Predictions of a model fitted to DFT for known or invented materials

Co1 Li8 Mg7 O16 Rb8 in Cm / ML-DFT (r2SCAN) / bulk modulus 61 GPa
Rh4 Sn1 Zn3 in R-3m, (10-14) slab / ML-DFT (r2SCAN) / WF 4.48 eV